Estimates, from a fitted model

Columns: ML-estimated bandgap [electron volts]; ML-estimated formation enthalpy [eV/atom]; ML-estimated compression modulus [GPa]; ML-estimated highest zone-center phonon frequency [cm-1]
Cs2KLuCl6 | 7.14 -2.51 19.6 280
TbCuH0.3S1.7 | 2.09 -1.43 82 800
Nd2ZrSe5 | 0.95 -1.93 72 240
BaGeO4Zn | 4.89 -2.42 80 820
CoBr0.1Cl1.9 | 3.85 -1.07 24.5 340
Na2HgS2 | 2.53 -0.88 26.2 330
Si0.25Ge0.75O2 | 5.74 -2.26 55 1100
La4Al5S13 | 2.88 -1.89 77 470
RbHS [I4/m] | 4.43 -0.90 14.7 2400
Zn0.6Mg0.4Ga2O4 [Fd-3m] | 4.72 -2.32 194 730
PdS0.2O1.8 | 1.52 -0.82 106 970
Al0.95P0.91As0.09B0.05 | 2.23 -0.71 89 540
Cu0.42In2Se2.75O0.25 | 1.12 -0.64 39.9 360
BiCuTe2I | 0.53 -0.26 28.3 180
MgCa2N2 | 2.44 -0.94 86 560
SrLiSbSe3 | 1.58 -1.21 32.8 300